Machine-learning estimates, not calculations

{"formula": "monoclinic HfO2", "sg": "P21/c", "case": "1NN complex of an interstitial C atom with a single Li interstitial", "xc": "estimated HSE06", "remark": "shallow levels aren't counted", "ε(-1/-2) referenced to the valence band edge [eV]": 4.94}